Machine-learning estimates (not calculations).

ML-r2SCAN+SOC predicts that C5H6N2Se in P21 has a r2SCAN-calculated gap including spin-orbit effects of 2.70 eV.
ML-r²SCAN predicts that monoclinic chromium tantalum boride CrTa₂B₄ in P2/m has a magnetization M of 0.001 μB/atom.